Properties predicted by machine learning for known or invented materials:

ML-r2SCAN run on Ca4Bi2O [I4/mmm, #139], point defect V_Ca×, calcium-rich environment finished: E_form = 3.27 eV
ML-r2SCAN+rVV10 run on Ga3AsTe3 [R3m, #160], point defect V_Ga×, gallium-rich environment finished: E_form = 1.86 eV